Surrogate-model predictions

{"formula": "Hf(10-10) [P6_3/mmc]/ThSiO4(110) [I4_1/amd]", "xc": "ML-predicted r2SCAN+rVV10", "remark": "this method failed a lab check: work of separation", "work per unit area to separate the interface into two free surfaces [J m-2]": 2.03}